Surrogate-model predictions

Q: What does ML-r²SCAN+rVV10 give for Pnma HfSi(210) with a P-42_1c Pd4Se(001) overlayer?
A: The work of separation is 4.08 J/m².

Task: estimate the ML-r²SCAN+rVV10 result for Pm-3m SrTiO3(100) with a P4/nmm LaOF(100) overlayer.
Answer: work of separation 2 J/m²

Q: What does ML-r²SCAN+rVV10 give for the Li(110)/YAlO3(100) (orthorhombic perovskite type) interface (remark: this method failed a lab check: a work of adhesion's change between two substrates)?
A: The work of separation is 1.34 J/m².

Q: What does ML-r²SCAN+rVV10 give for Fd-3m ZnGa2O4(111) with a Fm-3m Au(111) overlayer (remark: this method failed a lab check: work of separation)?
A: The work of separation is 1.74 J/m².

Q: What does ML-r²SCAN+rVV10 give for P4/mmm CoPt(100) with a Pnma CoB(210) overlayer?
A: The work of separation is 4.27 J/m².

Task: estimate the ML-r²SCAN+rVV10 result for I4/mmm Rb2HgO2(001) with a P6_3mc BeO(10-10) overlayer.
Answer: work of separation 0.29 J/m²

Task: estimate the ML-r²SCAN+rVV10 result for Imma Ca3GeO(011) on P-3m1 MgCl2(0001).
Answer: work of separation 0.27 J/m²

Task: estimate the ML-r²SCAN+rVV10 result for P63/mmc CuAlO2(10-10) on I4mm BaSrTi2O6(110) [perovskite (100)].
Answer: work of separation 0.98 J/m²

Task: estimate the ML-r²SCAN+rVV10 result for P63/mmc Cr2AlC(0001) on Pnma TiSi(110).
Answer: work of separation 4.34 J/m²

Q: What does ML-r²SCAN+rVV10 give for Fm-3m RbI(100) with a Pm-3n Nb3Ge(111) overlayer (remark: this method failed a lab check: work of separation)?
A: The work of separation is 0.55 J/m².

Task: estimate the ML-r²SCAN+rVV10 result for Im-3m V(111) with a P6/mmm LaZn5(10-10) overlayer.
Answer: work of separation 3.65 J/m²

Q: What does ML-r²SCAN+rVV10 give for I4/mmm SnF4(001) with a P6_3/mmc WSe2(0001) overlayer?
A: The work of separation is 0.2 J/m².

Task: estimate the ML-r²SCAN+rVV10 result for Pnma CaTiO3(010) with a C222_1 Y3TaO7(010) overlayer.
Answer: work of separation 1.27 J/m²

Q: What does ML-r²SCAN+rVV10 give for P63/mmc PtSn(10-11) on F-43m CdSe(100) (remark: this method failed a lab check: work of separation)?
A: The work of separation is 1.23 J/m².

Q: What does ML-r²SCAN+rVV10 give for I-42d CaGeN2(100) with a P6_3/mmc InSe(0001) overlayer?
A: The work of separation is 0.48 J/m².

Q: What does ML-r²SCAN+rVV10 give for R-3m CuCrO2(11-20) with a Cmcm CaTi2O4(001) overlayer (remark: this method failed a lab check: work of separation)?
A: The work of separation is 2.56 J/m².

Q: What does ML-r²SCAN+rVV10 give for Fd-3m Ge(100) on Fm-3m K2SiF6(111)?
A: The work of separation is 0.2 J/m².

Q: What does ML-r²SCAN+rVV10 give for R3m Sb2TeSe2(0001) with a P6_3/mmc Lu(10-10) overlayer (remark: this method failed a lab check: work of separation)?
A: The work of separation is 2.43 J/m².

Q: What does ML-r²SCAN+rVV10 give for P4_2/mnm V8N(110) with a P6_3/mmc Ti(10-11) overlayer?
A: The work of separation is 4.57 J/m².

Task: estimate the ML-r²SCAN+rVV10 result for Fm-3m ErSb(100) with a Pm-3m TmTl(111) overlayer.
Answer: work of separation 1.48 J/m²

Q: What does ML-r²SCAN+rVV10 give for Pnma LaYO3(001) with a Pnnm OsP2(101) overlayer?
A: The work of separation is 1.73 J/m².

Task: estimate the ML-r²SCAN+rVV10 result for the Ir(001)/Ti-terminated Ti5Si3(0001) (Mn5Si3 type) interface (remark: this method has passed no lab check, and failed one on pairs that react).
Answer: work of separation 5.37 J/m²

Task: estimate the ML-r²SCAN+rVV10 result for Fd-3m YIr2(110) with a Pnma Ir2Si(010) overlayer.
Answer: work of separation 4.71 J/m²

Task: estimate the ML-r²SCAN+rVV10 result for Pnma LaScO3(111) with a Pbca ZnSb(010) overlayer.
Answer: work of separation 0.71 J/m²